Estimated by a model fitted to DFT

Q: What does ML-predicted r2SCAN+rVV10 give for P6₃/mmc Ho(10-10) covered by Pm-3m Ba₃SnO(100)?
A: The work of interfacial separation is 1.47 J/m^2.

Task: estimate the ML-predicted r2SCAN+rVV10 result for Pnnm OsP₂(101) covered by I-42m Cu₂CdSiTe₄(001).
Answer: work of interfacial separation 1.2 J/m^2

Q: What does ML-predicted r2SCAN+rVV10 give for F-43m InP(110) covered by Fm-3m PaAs(100) (remark: this method failed a lab check: work of separation)?
A: The work of interfacial separation is 1.33 J/m^2.

Q: What does ML-predicted r2SCAN+rVV10 give for P3₁21 AlAsO₄(0001) covered by Fm-3m Ag(111) (remark: this method failed a lab check: work of separation)?
A: The work of interfacial separation is 0.77 J/m^2.

Q: What does ML-predicted r2SCAN+rVV10 give for I-42d CuGaSe2(101) on Pm-3m RbAu(110)?
A: The work of interfacial separation is 0.65 J/m^2.

Task: estimate the ML-predicted r2SCAN+rVV10 result for F-43m InP(110) covered by I-42d CuAlS₂(110).
Answer: work of interfacial separation 0.48 J/m^2

Task: estimate the ML-predicted r2SCAN+rVV10 result for P-3m1 MgO₂H₂(0001) covered by Pnnm FeAs₂(001).
Answer: work of interfacial separation 0.38 J/m^2

Task: estimate the ML-predicted r2SCAN+rVV10 result for F-43m BN(110) covered by Fd-3m Ag₂MoO₄(110).
Answer: work of interfacial separation 1.05 J/m^2

Q: What does ML-predicted r2SCAN+rVV10 give for Pb(001) on KBr(001) (rock salt structure) (remark: this method failed a lab check: a work of adhesion's change between two substrates)?
A: The work of separation (WoS) is 0.27 J/m^2.

Task: estimate the ML-predicted r2SCAN+rVV10 result for a film of Rh(111) on NiSi(111) (remark: this method has passed no lab check, and failed one on pairs that react).
Answer: work of separation (WoS) 4.7 J/m^2

Q: What does ML-predicted r2SCAN+rVV10 give for Fm-3m TiC(100) on R-3 BaSnF6(01-12) (remark: this method failed a lab check: work of separation)?
A: The work of interfacial separation is 0.73 J/m^2.

Q: What does ML-predicted r2SCAN+rVV10 give for Pmmn RuB₂(110) covered by P6₂22 TaGe₂(10-10)?
A: The work of interfacial separation is 3.11 J/m^2.

Task: estimate the ML-predicted r2SCAN+rVV10 result for I-4 Ti₃Ge(110) covered by Cmcm Zr₃AlN(001).
Answer: work of interfacial separation 2.88 J/m^2

Q: What does ML-predicted r2SCAN+rVV10 give for P63/mmc Co(0001) on P6222 NbGe2(10-10)?
A: The work of interfacial separation is 3.29 J/m^2.

Task: estimate the ML-predicted r2SCAN+rVV10 result for P6₃/mmc WS₂(0001) covered by Pm-3m CoGa(110) (remark: this method failed a lab check: work of separation).
Answer: work of interfacial separation 0.56 J/m^2

Task: estimate the ML-predicted r2SCAN+rVV10 result for I4/mmm HfH₂(101) covered by P-6m2 WN(10-10).
Answer: work of interfacial separation 2.52 J/m^2

Task: estimate the ML-predicted r2SCAN+rVV10 result for F-43m AlSb(110) covered by P4/mbm Ta₃B₂(100) (remark: this method failed a lab check: work of separation).
Answer: work of interfacial separation 2.68 J/m^2

Task: estimate the ML-predicted r2SCAN+rVV10 result for I4₁/amd TbAsO₄(100) covered by P-3m1 La₂O₂S(0001).
Answer: work of interfacial separation 1.03 J/m^2

Q: What does ML-predicted r2SCAN+rVV10 give for I4/mmm Pa(110) covered by Cmcm TaB(111)?
A: The work of interfacial separation is 4.34 J/m^2.

Q: What does ML-predicted r2SCAN+rVV10 give for P4/nmm ThOSe(001) covered by I4/m Ti₄O₅(100) (remark: this method failed a lab check: work of separation)?
A: The work of interfacial separation is 1.11 J/m^2.

Q: What does ML-predicted r2SCAN+rVV10 give for P2₁/m HfS₃(001) covered by Fm-3m RbI(110)?
A: The work of interfacial separation is 0.25 J/m^2.

Task: estimate the ML-predicted r2SCAN+rVV10 result for I4₁/a CaMoO₄(112) covered by P6₃mc CdSe(10-10).
Answer: work of interfacial separation 0.61 J/m^2

Q: What does ML-predicted r2SCAN+rVV10 give for I4/mmm Sr₂ZnN₂(001) covered by Pm-3m TiIr₃(111) (remark: this method failed a lab check: work of separation)?
A: The work of interfacial separation is 1.2 J/m^2.

Task: estimate the ML-predicted r2SCAN+rVV10 result for Im-3m Li(100) on R-3m NaYS2(10-14) (remark: this method failed a lab check: work of separation).
Answer: work of interfacial separation 0.67 J/m^2

Task: estimate the ML-predicted r2SCAN+rVV10 result for P6₃/mmc C(0001) covered by Im-3m Mo(111).
Answer: work of interfacial separation 0.98 J/m^2

Task: estimate the ML-predicted r2SCAN+rVV10 result for Fm-3m La(100) covered by Fm-3m Rh(111).
Answer: work of interfacial separation 4.13 J/m^2

Q: What does ML-predicted r2SCAN+rVV10 give for P-3m1 CaZn₂P₂(0001) covered by Fd-3m Ge(111)?
A: The work of interfacial separation is 1.33 J/m^2.

Task: estimate the ML-predicted r2SCAN+rVV10 result for Fd-3m MgIn₂S₄(100) covered by C2/c BiO₂(100).
Answer: work of interfacial separation 0.9 J/m^2

Q: What does ML-predicted r2SCAN+rVV10 give for P4₂/mnm MnF₂(100) covered by Cmcm NiB(110) (remark: this method failed a lab check: work of separation)?
A: The work of interfacial separation is 0.7 J/m^2.

Task: estimate the ML-predicted r2SCAN+rVV10 result for Pnma Ir3Si4(100) on Cmcm Fe3Al2Si4(001).
Answer: work of interfacial separation 4.17 J/m^2

Task: estimate the ML-predicted r2SCAN+rVV10 result for Pnma Sr₂Ge(100) covered by Im-3m Li(110) (remark: this method failed a lab check: work of separation).
Answer: work of interfacial separation 0.83 J/m^2

Q: What does ML-predicted r2SCAN+rVV10 give for F-43m ZnS(100) covered by Fm-3m RbCl(100)?
A: The work of interfacial separation is 0.41 J/m^2.